Within ML-r²SCAN and HSE06, ZrTi<sub>7</sub>Nb<sub>8</sub>Sb<sub>8</sub>O<sub>48</sub> [P1] is found to have a static permittivity of 44.5. Within ML-r2SCAN meta-GGA, Na6BeO4 [P2/m] is found to have a static permittivity of 7.1. Within ML-r2SCAN meta-GGA, HfTiFe<sub>2</sub>Ir<sub>2</sub>Al<sub>2</sub> [P-4m2] is found to have a static permittivity of 46.7. La<sub>3</sub>ThCS<sub>7</sub> [P6<sub>3</sub>] was studied in ML-r2SCAN meta-GGA, where its static permittivity equals 17.5. Within ML-r²SCAN and r²SCAN+rVV10, Al<sub>3</sub>SbTe<sub>3</sub> [C222<sub>1</sub>] is found to have a static permittivity of 10.3. K<sub>2</sub>Li<sub>2</sub>Bi<sub>2</sub>O<sub>7</sub> [Fm-3m] was studied in ML-r²SCAN+U and HSE06, where its static permittivity equals 13.7. MgAl2Ti3O10 [Amm2] was studied in ML-HSE06 hybrid DFT, where its static permittivity equals 18.5. Cu<sub>3</sub>Mo<sub>2</sub>WO<sub>12</sub> [P-42c] was studied in ML-PBEsol+U, where its static permittivity equals 10.6. Within ML-r2SCAN meta-GGA, Pb2Fe2O5 [P1] is found to have a static permittivity of 24.8. Within ML-r²SCAN and r²SCAN+rVV10, strontium bromate [P2<sub>1</sub>] is found to have a static permittivity of 6.8. Y<sub>5</sub>As<sub>2</sub>O<sub>10</sub>Br [C2/m] was studied in ML-r²SCAN+U and HSE06, where its static permittivity equals 17.1. Sr9La2Y4Te3O15 [P4/mmm] was studied in ML-r2SCAN meta-GGA, where its static permittivity equals 18.6. RaYCuLuO<sub>5</sub> [P4mm] was studied in ML-PBEsol+U, where its static permittivity equals 20.0. Within ML-r2SCAN meta-GGA, KGaTe<sub>2</sub> [C2/c] is found to have a static permittivity of 9.8. KN2SO2F5 [P21/m] was studied in ML-r²SCAN and r²SCAN+rVV10, where its static permittivity equals 3.87. Within ML-r2SCAN meta-GGA, Sc2WO6 [P2/c] is found to have a static permittivity of 27.6.